Neural-network predictions for real and hypothetical materials:

Calculations on amorphous Se₃₃Te₂₃La₂₂Ge₂₂ with ML-r2SCAN with HSE06's shift (remark: a learned potential made the glass; this method failed a lab check) yield a predicted Tauc optical gap of 1.37 eV. Calculations on amorphous Ta oxynitride with 45% N with ML-r2SCAN with HSE06's shift (remark: a learned potential made the glass; this method failed a lab check) yield a predicted Tauc optical gap of 3.21 eV. With ML-r2SCAN with HSE06's shift, we obtain for amorphous CaO-Al₂O₃-La₂O₃ (24.8 mol% Al₂O₃ and 5.9 mol% La₂O₃, balance CaO) (remark: a learned potential made the glass; this method failed a lab check) a predicted Tauc optical gap of 5.29 eV. Calculations on amorphous Cu65La35 oxide with ML-r2SCAN with HSE06's shift (remark: a learned potential made the glass; this method failed a lab check) yield a predicted Tauc optical gap of 3.62 eV. Calculations on amorphous Se₄₆Ga₃₆Al₁₃Te₅ with ML-r2SCAN with HSE06's shift (remark: a learned potential made the glass; this method failed a lab check) yield a predicted Tauc optical gap of 1.72 eV. Calculations on amorphous Hf₀.₇₆Te₀.₁₉Zr₀.₀₅O₂ with ML-r2SCAN with HSE06's shift (remark: a learned potential made the glass; this method failed a lab check) yield a predicted Tauc optical gap of 4.29 eV. Calculations on amorphous La88Mg12 oxide with ML-r2SCAN with HSE06's shift (remark: a learned potential made the glass; this method failed a lab check) yield a predicted Tauc optical gap of 4.87 eV. With ML-r2SCAN with HSE06's shift, we obtain for amorphous SrO/Al₂O₃-doped SiO₂ (9.6 mol% SrO and 6.4 mol% Al₂O₃) (remark: a learned potential made the glass; this method failed a lab check) a predicted Tauc optical gap of 6.95 eV. With ML-r2SCAN with HSE06's shift, we obtain for amorphous Ta75Sr25 oxide (remark: a learned potential made the glass; this method failed a lab check) a predicted Tauc optical gap of 4.81 eV. With ML-r2SCAN with HSE06's shift, we obtain for amorphous Ta₅₆H₃₅Ge₅Se₄ (remark: a learned potential made the glass; this method failed a lab check) a predicted Tauc optical gap of 2.93 eV. Calculations on amorphous TiO₂-Al₂O₃-ZrO₂ (29.9 mol% Al₂O₃ and 6.5 mol% ZrO₂, balance TiO₂) with ML-r2SCAN with HSE06's shift (remark: a learned potential made the glass; this method failed a lab check) yield a predicted Tauc optical gap of 4.19 eV. Calculations on amorphous WO₃-HfO₂-SiO₂-La₂O₃ (33.9 mol% HfO₂, 21.9 mol% SiO₂ and 9.3 mol% La₂O₃, balance WO₃) with ML-r2SCAN with HSE06's shift (remark: a learned potential made the glass; this method failed a lab check) yield a predicted Tauc optical gap of 4.41 eV.